- tetragonal YZn<sub>2</sub>Cu (P4/mmm, #123): ML-DFT-r2SCAN second-order elastic constant C<sub>66</sub> 38.0 GPa
- triclinic Y<sub>2</sub>Al<sub>2</sub>Zn<sub>4</sub>Ga (P-1, #2): ML-DFT-r2SCAN second-order elastic constant C<sub>66</sub> 56.4 GPa
- SrDy2ErCu3Si2Ge4 (Amm2): ML-DFT-r2SCAN second-order elastic constant C<sub>66</sub> 70.6 GPa
- tetragonal La<sub>2</sub>AuSn<sub>8</sub> (P4/mmm, #123): ML-DFT-r2SCAN second-order elastic constant C<sub>66</sub> 22.2 GPa
- orthorhombic Zr<sub>2</sub>YRu<sub>3</sub> (Cmmm, #65): ML-DFT-r2SCAN second-order elastic constant C<sub>66</sub> 62.0 GPa
- CaGa5 (I4/mcm): ML-DFT-r2SCAN second-order elastic constant C<sub>66</sub> 23.3 GPa
- orthorhombic NiGaCrO<sub>4</sub> (Imma, #74): ML-r2SCAN+U second-order elastic constant C<sub>66</sub> 70.2 GPa
- monoclinic SrV<sub>2</sub>S<sub>6</sub> (C2/m, #12): ML-r2SCAN+rVV10 second-order elastic constant C<sub>66</sub> 12.5 GPa
- monoclinic Sc<sub>3</sub>Co<sub>2</sub>Al<sub>4</sub> (C2/m, #12): ML-DFT-r2SCAN second-order elastic constant C<sub>66</sub> 76.4 GPa
- Ba3InZnC2 (Imm2): ML-DFT-r2SCAN second-order elastic constant C<sub>66</sub> 13.2 GPa
- Sr3GaAlSn2 (Imm2): ML-DFT-r2SCAN second-order elastic constant C<sub>66</sub> 32.4 GPa
- tetragonal Y<sub>2</sub>NiIrPt<sub>2</sub>C<sub>2</sub> (P-4m2, #115): ML-DFT-r2SCAN second-order elastic constant C<sub>66</sub> 56.0 GPa